Estimates for ideal, clean interfaces

{"formula": "orthorhombic ScAlN₂(110) [wurtzite (10-10)] grown on cubic InP(110)", "xc": "estimated r2SCAN+rVV10", "work of separation [J/m²]": 1.09}
{"formula": "tetragonal Hf₃Ge₂(100) grown on cubic BaS(100)", "xc": "estimated r2SCAN+rVV10", "remark": "this method failed a lab check: work of separation", "work of separation [J/m²]": 1.1}
{"formula": "bcc Mo(100) grown on trigonal SrMg₂As₂(0001)", "xc": "estimated r2SCAN+rVV10", "remark": "this method failed a lab check: work of separation", "work of separation [J/m²]": 2.32}
{"formula": "antifluorite Rh₂P(110) grown on cubic LaCd(111)", "xc": "estimated r2SCAN+rVV10", "work of separation [J/m²]": 3.08}
{"formula": "oP₁₀-CrB₄(100) grown on fcc Pt(110)", "xc": "estimated r2SCAN+rVV10", "work of separation [J/m²]": 5}
{"formula": "rhombohedral AlF₃(0001) grown on orthorhombic BaCu₂Se₂(001)", "xc": "estimated r2SCAN+rVV10", "work of separation [J/m²]": 0.98}
{"formula": "CuPd(110) on HfO2(−111) (baddeleyite structure)", "xc": "estimated r2SCAN+rVV10", "remark": "this method failed a lab check: a work of adhesion's change between two substrates", "work of separation [J/m²]": 1.24}
{"formula": "orthorhombic Pd₃S(111) grown on hexagonal NbN(101̄0)", "xc": "estimated r2SCAN+rVV10", "work of separation [J/m²]": 1.88}
{"formula": "I4/mcm W5Si3(101) on Cmcm MgTi2O5(001)", "xc": "estimated r2SCAN+rVV10", "remark": "this method failed a lab check: work of separation", "work of separation [J/m²]": 1.97}
{"formula": "B-type pentoxide-structured Nb₂O₅(110) covered by Y(0001)", "xc": "estimated r2SCAN+rVV10", "remark": "this method failed a lab check: a work of adhesion's change between two substrates", "work of separation [J/m²]": 3.59}
{"formula": "cubic LaSn₃(100) grown on cubic ScAl₃(100)", "xc": "estimated r2SCAN+rVV10", "work of separation [J/m²]": 1.83}
{"formula": "ε-Cu₁₅Si₄(100) grown on cubic RbBr(100)", "xc": "estimated r2SCAN+rVV10", "remark": "this method failed a lab check: work of separation", "work of separation [J/m²]": 0.45}
{"formula": "SiO₂(101) (α-cristobalite type) covered by Sr(111)", "xc": "estimated r2SCAN+rVV10", "remark": "this method failed a lab check: a work of adhesion's change between two substrates", "work of separation [J/m²]": 0.33}
{"formula": "cubic SrMg(111) grown on orthorhombic MoP₂(010)", "xc": "estimated r2SCAN+rVV10", "work of separation [J/m²]": 1.98}
{"formula": "anti-rutile-structured Ti₂N(101) covered by Ru(0001)", "xc": "estimated r2SCAN+rVV10", "remark": "this method has passed no lab check, and failed one on pairs that react", "work of separation [J/m²]": 4.13}
{"formula": "cubic Ir(111) grown on trigonal AlPO₄(101̄0)", "xc": "estimated r2SCAN+rVV10", "remark": "this method failed a lab check: work of separation", "work of separation [J/m²]": 0.98}
{"formula": "hexagonal Ru₂B₃(101̄2) grown on rock-salt NdSb(100)", "xc": "estimated r2SCAN+rVV10", "work of separation [J/m²]": 2.39}
{"formula": "hexagonal Hf₅Ge₃(101̄0) grown on cubic AuZn(110)", "xc": "estimated r2SCAN+rVV10", "work of separation [J/m²]": 3.63}
{"formula": "R-3c TeO3(0001) on F-43m BAs(110)", "xc": "estimated r2SCAN+rVV10", "work of separation [J/m²]": 3.26}
{"formula": "B2 TbMg(111) grown on hexagonal Co(0001)", "xc": "estimated r2SCAN+rVV10", "work of separation [J/m²]": 3.02}
{"formula": "hexagonal WN(101̄0) grown on tetragonal Ni₃P(110)", "xc": "estimated r2SCAN+rVV10", "work of separation [J/m²]": 1.52}
{"formula": "hexagonal ScB₂(112̄0) grown on cubic LaRu₂(100)", "xc": "estimated r2SCAN+rVV10", "work of separation [J/m²]": 4.22}
{"formula": "bcc W(110) grown on rhombohedral NaInS₂(101̄4)", "xc": "estimated r2SCAN+rVV10", "remark": "this method failed a lab check: work of separation", "work of separation [J/m²]": 1.78}
{"formula": "fcc Cu(100) grown on cubic YZn(111)", "xc": "estimated r2SCAN+rVV10", "work of separation [J/m²]": 2.88}